## glassy Ge-Ta-Te-S-Sb (29 at.% Ta, 17 at.% Te, 13 at.% S and 6 at.% Sb, balance Ge)
ML-r2SCAN+D3 results
remark: a learned potential made the glass
predicted gap without tail states: 1.75 eV

## Bi3NiFe2Cr2O12 (space group P6_3mc)
ML-r2SCAN+U results
predicted band gap: 1.03 eV

## MoAl5O9 (space group P-3)
ML-r²SCAN results
remark: without LO-TO splitting
highest zone-center phonon frequency: 816 cm-1

## PuAl3GaHg7 (space group Cmcm)
ML-r²SCAN results
formation energy: -0.09 eV/atom

## Pt5LaCaGe2 (space group R3m)
ML-r²SCAN results
predicted band gap: 0.00 eV

## BaCuAl3 (space group Pm)
ML-r²SCAN results
phonon-limited resistivity at 300 K: 26.2 μΩ cm

## RbPd2(AsO4)3 (space group R-3c)
ML-r²SCAN results
mean electron effective mass: 2.07 m_e

## Si0.09375Ge0.90625/ZnSe on AlP0.75Sb0.25(001)
ML-HSE06 + spin-orbit coupling results
remark: this method failed a lab check
hole barrier from the first layer into the second: 1.48 eV